# Output of a DFT surrogate for possibly hypothetical materials (not calculations)

Calculations on Fe₅Sn₄Pt₃ in Pbcm, No. 57 with ML-r²SCAN yield an interband ε2 (5 eV) of 8.7.
With ML-r²SCAN+rVV10, we obtain for BaSr₅Al₂Bi₃As₂ in R3m, No. 160 an interband ε2 (5 eV) of 7.38.
Calculations on Ca2RhPtN in P4/mmm with ML-r²SCAN+rVV10 yield an interband ε2 (5 eV) of 3.80.
Calculations on Mg₃AgAu₃ in Imm2, No. 44 with ML-r²SCAN yield an interband ε2 (5 eV) of 3.43.
Calculations on ScSn5 in Cmmm with ML-r²SCAN yield an interband ε2 (5 eV) of 4.53.
Calculations on Nb₂Cu₃Ga in P6₃/mmc, No. 194 with ML-r²SCAN yield an interband ε2 (5 eV) of 8.5.
Calculations on La₃MnO in Cmmm, No. 65 with ML-r²SCAN+rVV10 yield an interband ε2 (5 eV) of 4.90.
With ML-r²SCAN, we obtain for AsTaS2 in P63mc an interband ε2 (5 eV) of 9.4.
Calculations on Nd₂AsSe in R-3m, No. 166 with ML-r²SCAN+rVV10 yield an interband ε2 (5 eV) of 7.98.
Calculations on Sc₂MgSnO in P4/mmm, No. 123 with ML-r²SCAN yield an interband ε2 (5 eV) of 7.95.
Calculations on LuMn₂B₂ in I4/mmm, No. 139 with ML-r²SCAN yield an interband ε2 (5 eV) of 8.11.
Calculations on Na₂ThIr₄Si₄ in I4/mmm, No. 139 with ML-r²SCAN yield an interband ε2 (5 eV) of 7.59.
With ML-r²SCAN, we obtain for ZrCrGe in I4/mmm an interband ε2 (5 eV) of 9.8.
With ML-r²SCAN, we obtain for CaMg2AgZn in I4mm an interband ε2 (5 eV) of 2.60.
With ML-r²SCAN, we obtain for Ca₃Ag₂Al₄ in C2/m, No. 12 an interband ε2 (5 eV) of 4.49.
With ML-r²SCAN, we obtain for ZrRhPtAl in I-4m2, No. 119 an interband ε2 (5 eV) of 12.1.